At the ML-r2SCAN with spin–orbit coupling level, C<sub>2</sub>GaLiN<sub>4</sub> [Pbcn, #60] shows a k-linear spin-splitting coefficient of the valence band of 0.0000 eV Å.
At the ML-r2SCAN+U level, perovskite F<sub>3</sub>NaNi shows a spin wave (SW) bandwidth W<sub>SW</sub> of 42 meV.